Surrogate-model predictions for materials that may not exist (not first-principles results)

NiCuO2 (P4/mmm), Ni migration by the vacancy mechanism, charge: 2, path: the easiest; ML-HSE06 on a learned potential's paths; migration barrier 1.35 eV
SnSiS4 (I-4); ML-DFT-r2SCAN; predicted energy band gap 2.59 eV
Ac₅Sr₂AlSi₂N₁₀ (P2₁/m); ML-r2SCAN+rVV10; E_form -1.44 eV/atom
Fm-3m Na2S(110) on Fm-3m Xe(110); ML-r2SCAN+rVV10 with HSE06 band edges; VBM of Na₂S relative to Xe 2.91 eV